Estimates for ideal, clean interfaces

{"compound": "CsCl-type HoRh (110) grown on trigonal GaPO4 (10-12)", "method": "surrogate r²SCAN+rVV10", "remark": "this method failed a lab check: work of separation", "work of separation W_sep [J/m2]": 2.67}
{"compound": "hexagonal Pm (0001) grown on NaCl-type LiI (111)", "method": "surrogate r²SCAN+rVV10", "remark": "this method failed a lab check: work of separation", "work of separation W_sep [J/m2]": 0.81}
{"compound": "Pnma HfSi(110) on R-3m Ti5Al2C3(0001)", "method": "surrogate r²SCAN+rVV10", "work of separation W_sep [J/m2]": 3.51}
{"compound": "tetragonal TiAl (101) grown on cubic Mo3Si (100)", "method": "surrogate r²SCAN+rVV10", "work of separation W_sep [J/m2]": 4.08}
{"compound": "cubic Cu3Au (100) grown on face-centered cubic Pt (100)", "method": "surrogate r²SCAN+rVV10", "work of separation W_sep [J/m2]": 4.31}
{"compound": "γ-Ni (111) grown on cubic CaSe (100)", "method": "surrogate r²SCAN+rVV10", "remark": "this method failed a lab check: work of separation", "work of separation W_sep [J/m2]": 1.28}
{"compound": "tetragonal Pt2Si (112) grown on hexagonal close-packed Os (10-10)", "method": "surrogate r²SCAN+rVV10", "work of separation W_sep [J/m2]": 4.1}
{"compound": "t-HfO2 (100) grown on bixbyite Lu2O3 (110)", "method": "surrogate r²SCAN+rVV10", "work of separation W_sep [J/m2]": 3.27}
{"compound": "Pnma PtSi(011) on P42/mnm RuO2(101)", "method": "surrogate r²SCAN+rVV10", "work of separation W_sep [J/m2]": 2.38}
{"compound": "cubic ZnAl2O4 (111) grown on antifluorite K2Te (111)", "method": "surrogate r²SCAN+rVV10", "work of separation W_sep [J/m2]": 1.66}
{"compound": "full-Heusler Co2MnSn (111) grown on cubic spinel ZnAl2S4 (110)", "method": "surrogate r²SCAN+rVV10", "remark": "this method failed a lab check: work of separation", "work of separation W_sep [J/m2]": 1.91}
{"compound": "hexagonal NbAu2 (10-10) grown on monoclinic La2SiO5 (010)", "method": "surrogate r²SCAN+rVV10", "remark": "this method failed a lab check: work of separation", "work of separation W_sep [J/m2]": 1.75}
{"compound": "Pm-3m Sr3SnO(100) on Pm-3m ScAl3(100)", "method": "surrogate r²SCAN+rVV10", "work of separation W_sep [J/m2]": 1.4}
{"compound": "TiSi2 (010) [Cmcm] grown on orthorhombic CaZrO3 (010)", "method": "surrogate r²SCAN+rVV10", "remark": "this method failed a lab check: work of separation", "work of separation W_sep [J/m2]": 1.62}
{"compound": "orthorhombic YGe3 (021) grown on α-Ga (100)", "method": "surrogate r²SCAN+rVV10", "work of separation W_sep [J/m2]": 1.32}
{"compound": "trigonal Ag2F (01-11) grown on cubic Ar (100)", "method": "surrogate r²SCAN+rVV10", "remark": "this method failed a lab check: work of separation", "work of separation W_sep [J/m2]": 0.15}